# Approximate values from a learned model

Calculations on a-SiAlYOxNy (Si:Al:Y = 49:26:25, O:N = 78:22) with ML-DFT (r2SCAN) (remark: a learned potential made the glass) yield a formation energy of -2.74 eV/atom.
Calculations on a-Ga0.26Sb0.08S0.66 with ML-r2SCAN+D3 (remark: a learned potential made the glass) yield a formation energy of -0.45 eV/atom.
With ML-r2SCAN+D3, we obtain for a-Ge0.07Te0.11S0.82 (remark: a learned potential made the glass) a formation energy of 0.01 eV/atom.
Calculations on a-Al0.63Si0.33Mg0.04O1.645 with ML-DFT (r2SCAN) (remark: a learned potential made the glass) yield a formation energy of -3.04 eV/atom.
With ML-r2SCAN+D3, we obtain for a-Ga0.23S0.77 (remark: a learned potential made the glass) a formation energy of -0.27 eV/atom.
Calculations on amorphous Ge75Mg25 oxide with ML-DFT (r2SCAN) (remark: a learned potential made the glass) yield a formation energy of -2.27 eV/atom.
Calculations on amorphous Si63Al37 oxynitride with 11% N with ML-DFT (r2SCAN) (remark: a learned potential made the glass) yield a formation energy of -2.73 eV/atom.
Calculations on a-Ge0.14Si0.14Sb0.07Se0.65 with ML-r2SCAN+D3 (remark: a learned potential made the glass) yield a formation energy of -0.27 eV/atom.